Machine-learning estimates for materials that may not exist:

Calculations on amorphous Ir42Zn27Ta23Si8 oxide with ML-r2SCAN (remark: a learned potential made the glass) yield a low-frequency dielectric constant of 14.5.
Calculations on amorphous germanium-arsenic-selenium-sulfur (43 at.% Ge, 21 at.% As, 26 at.% Se and 10 at.% S) with ML-r2SCAN (remark: a learned potential made the glass) yield a low-frequency dielectric constant of 18.3.
With ML-r2SCAN, we obtain for a-Bi<sub>16.3</sub>La<sub>16.3</sub>Ta<sub>5.3</sub>O<sub>62.1</sub> (remark: a learned potential made the glass) a low-frequency dielectric constant of 23.5.
Calculations on a-Hf<sub>19.3</sub>Al<sub>7.4</sub>Mg<sub>5.2</sub>Sc<sub>5.2</sub>O<sub>62.8</sub> with ML-r2SCAN (remark: a learned potential made the glass) yield a low-frequency dielectric constant of 16.4.
Calculations on amorphous hafnium-tellurium-selenium (18 at.% Hf, 6 at.% Te and 76 at.% Se) with ML-r2SCAN (remark: a learned potential made the glass) yield a low-frequency dielectric constant of 14.5.
With ML-r2SCAN, we obtain for a-Al<sub>17.8</sub>Si<sub>12</sub>Zr<sub>6.5</sub>O<sub>63.7</sub> (remark: a learned potential made the glass) a low-frequency dielectric constant of 8.5.
Calculations on a-Al<sub>15.1</sub>Ta<sub>9.6</sub>Ti<sub>9.6</sub>O<sub>65.8</sub> with ML-r2SCAN (remark: a learned potential made the glass) yield a low-frequency dielectric constant of 15.6.
Calculations on amorphous Hf/Sr-doped Ta<sub>2</sub>O<sub>5</sub> (14 cation % Hf and 5 cation % Sr) with ML-r2SCAN (remark: a learned potential made the glass) yield a low-frequency dielectric constant of 18.4.
Calculations on amorphous indium-silicon-selenium-sulfur (16 at.% In, 9 at.% Si, 42 at.% Se and 33 at.% S) with ML-r2SCAN (remark: a learned potential made the glass) yield a low-frequency dielectric constant of 10.7.
With ML-r2SCAN, we obtain for a-Ti<sub>13.7</sub>Al<sub>11.3</sub>Hf<sub>10.2</sub>O<sub>64.8</sub> (remark: a learned potential made the glass) a low-frequency dielectric constant of 18.5.
With ML-r2SCAN, we obtain for a-Mg<sub>26.8</sub>Hf<sub>17.9</sub>O<sub>40.9</sub>N<sub>14.4</sub> (remark: a learned potential made the glass) a low-frequency dielectric constant of 15.9.
With ML-r2SCAN, we obtain for a-Zr<sub>15.5</sub>W<sub>10.7</sub>Ga<sub>4.3</sub>O<sub>69.5</sub> (remark: a learned potential made the glass) a low-frequency dielectric constant of 15.3.